ML estimates for known or invented materials (not calculations):

At the ML-r2SCAN+rVV10 level, the (01-18) surface of LiV3S4 (space group R-3m) shows a surface energy γ of 0.82 J m-2.
At the ML-r²SCAN level, LaCu₄In₃ (space group No. 166) shows a bulk elastic modulus of 83 GPa.